Gd7AsO12 (I212121)
functional: ML-r²SCAN
mean vibrational frequency: 291 cm⁻¹

Ba2CdUS6 (C2/m)
functional: ML-r2SCAN+rVV10 shifted to the HSE06 gap
long-wavelength limit of the optical refractive index n_∞: 2.57

Mg2SiW27 (P-1)
functional: ML-r²SCAN
magnetization M: 0.000 μ_B/atom

Pb(111) coating on Mo2N(101)
functional: ML-r2SCAN+rVV10
remark: this method failed a lab check
contact angle (CA): 0 deg